Q: What does ML-r²SCAN give for Co2Fe4SSe5 (I-4)?
A: The bulk modulus is 51.5 GPa.

Task: estimate the ML-r²SCAN result for Cs2Se4O9 (I-42d).
Answer: static permittivity 8.6

Q: What does ML-HSE give for Na3AsSO3·7H2O (P21)?
A: The electronic permittivity is 2.33.

Task: estimate the ML-r²SCAN result for InPt4Ba (F-43m).
Answer: bulk modulus 139 GPa

Task: estimate the ML-r²SCAN result for Li2ZnPd3O8 (R-3m).
Answer: energy of formation -1.10 eV/atom

Q: What does ML-r²SCAN+rVV10 give for Zn30H22Br2S6 (P-1)?
A: The hole mass is 1.01 m_e.

Task: estimate the ML-r²SCAN result for Ti3VC3N (Pmmm).
Answer: predicted band gap 0.00 eV

Task: estimate the ML-r²SCAN result for EuMg2(PO4)2 (P-3).
Answer: mean lattice thermal conductivity with one isotope of each element at 300 K by the Boltzmann equation in r2SCAN 2.18 W/(m K)